These calculated values have been blurred a little, so none is exact.

Approximate DFT-r2SCAN predicts the migration barrier (in all three dimensions) for copper diffusing interstitially in tetragonal SrTiO3 (q=+1) to be about 0.96 eV.
Approximate DFT-r2SCAN puts the migration barrier (in all three dimensions) for copper diffusing interstitially in tetragonal SrTiO3 (q=+1) at about 1.21 eV.
According to approximate DFT-r2SCAN, the migration barrier (in all three dimensions) for magnesium diffusing interstitially in 3C-SiC (q=+2) equals about 2.8 eV.
The entry for In migration by the interstitial mechanism in GaN (P63mc, wurtzite, charge +1) (remark: In r2SCAN a form with the displaced host atom further from the guest, or the host further rearranged, lies up to 0.2 eV below the lowest compact form) records the approximate DFT-r2SCAN migration barrier (within the (0 0 1) plane) as 1.75 eV.
For the migration barrier (within the (0 0 1) plane) for Fe migration by the interstitial mechanism in BN (P63/mmc, hexagonal, charge 0, unpaired electrons: 2), the approximate DFT-HSE06 value is about 0.8 eV.
Going by approximate DFT-HSE06, the migration barrier (within the (1 0 0) plane) for Fe migration by the interstitial mechanism in HfO2 (P21/c, monoclinic, charge 0, unpaired electrons: 2) should be 2.2 eV.
Q: What is the approximate DFT-HSE06 migration barrier (in all three dimensions) for migration of the P(Ge)–Va(Ge) pair in diamond-cubic Ge (q=-2, unpaired electrons: 1) (remark: At the lowest form or the saddle a carrier is only weakly bound, and spreads over much of the supercell)? A: about 0.97 eV.
Property: migration barrier (along [0 0 1]); system: cobalt diffusing interstitially in rutile SnO2 (q=+2, unpaired electrons: 3); approximate DFT-HSE06 value: about 0.27 eV.
This section concerns migration of the N(C)–Va(C) pair in 4H-SiC (q=-1), whose migration barrier (within the (0 0 1) plane) in approximate DFT-r2SCAN is about 3.93 eV.
Going by approximate DFT-HSE06, the migration barrier (in all three dimensions) for nickel diffusing interstitially in ordered zinc-blende InGaAs2 (q=0) should be about 0.51 eV.
Next is Br migration by the interstitial mechanism in SnO (P4/nmm, tetragonal, charge -1) (remark: The lowest form's or the saddle's largest moves, in the smaller cell and then in HSE06, add up to over 0.8 Å, so HSE06's value is less sure), where approximate DFT-r2SCAN puts the migration barrier (within the (0 0 1) plane) at about 0.5 eV.
In approximate DFT-r2SCAN, the migration barrier (within the (0 0 1) plane) associated with chlorine diffusing interstitially in tetragonal ZrO2 (q=-1) (remark: The r2SCAN search in the smaller supercell gave a path whose top lies 0.7 eV above this path's highest saddle in that same cell; With this defect the whole of the smaller supercell can distort from the tetragonal structure, and fall in r2SCAN by 1.8 eV; The lowest form's or the saddle's largest moves, in the smaller cell and then in HSE06, add up to over 0.8 Å, so HSE06's value is less sure) is about 0.7 eV.
The value we adopt for the approximate DFT-r2SCAN migration barrier (in all three dimensions) of migration of the Pd(Ti)–Va(Ti) pair in rock-salt TiC (remark: The search reached its limit of time before it had tried every likely hop, so a lower path is likelier than usual; The C atoms round a vacancy of Ti can bond to each other in many ways, of which a search meets only some) is about 6.37 eV.
According to approximate DFT-HSE06, the migration barrier (along [0 0 1]) for Ti migration by the interstitial mechanism in GeO2 (P3121, α-quartz, charge +4) equals about 1.08 eV.
Checked the approximate DFT-HSE06 migration barrier (along [0 1 0]) for Zr migration by the interstitial mechanism in YF3 (Pnma, orthorhombic, charge +4) (remark: The lowest form's or the saddle's largest moves, in the smaller cell and then in HSE06, add up to over 0.8 Å, so HSE06's value is less sure) and got 0.73 eV.
